ML estimates for known or invented materials (not first-principles results):

ML-r2SCAN+rVV10 predicts that GeNI (P4/nmm) (remark: without LO-TO splitting) has an ω_max(Γ) of 862 1/cm. ML-DFT-r2SCAN gives Sr₂₉Sm₂O₃₂ (I4/mmm) (remark: without LO-TO splitting) an ω_max(Γ) of 474 1/cm. ML-r2SCAN+rVV10 predicts that MnGa₂Bi₄Te₈ (P2₁2₁2₁) (remark: without LO-TO splitting) has an ω_max(Γ) of 207 1/cm. ML-r2SCAN0 gives KScH₂As₂O₈ (C2/c) (remark: without LO-TO splitting) an ω_max(Γ) of 3339 1/cm. ML-DFT-r2SCAN gives TiPdCoSn (F4̄3m) (remark: without LO-TO splitting) an ω_max(Γ) of 212 1/cm. ML-r2SCAN+rVV10 predicts that Nb₄AlSiTe₂S₉ (Pm) (remark: without LO-TO splitting) has an ω_max(Γ) of 538 1/cm. ML-DFT-r2SCAN predicts that Zn₃Ga₄O₉ (Cmm2) (remark: without LO-TO splitting) has an ω_max(Γ) of 743 1/cm. ML-PBEsol+U predicts that Sc₃Fe₂BiO₅ (Pm) (remark: without LO-TO splitting) has an ω_max(Γ) of 598 1/cm. ML-DFT-r2SCAN gives ZrVSi (I4/mmm) (remark: without LO-TO splitting) an ω_max(Γ) of 372 1/cm. ML-r2SCAN+rVV10 gives Hg2Hf3Se8 (C2/m) (remark: without LO-TO splitting) an ω_max(Γ) of 233 1/cm. ML-DFT-r2SCAN predicts that ScGaAs2 (Pmc21) (remark: without LO-TO splitting) has an ω_max(Γ) of 289 1/cm. ML-DFT-r2SCAN gives Na₂Cu₂US₄ (C2/m) (remark: without LO-TO splitting) an ω_max(Γ) of 314 1/cm.